crystal & space group & theory & FM stabilisation energy against the most favourable competing order [meV per magnetic atom] \\
\hline
NiFeTeS & P3m1 & ML-r2SCAN & -94 \\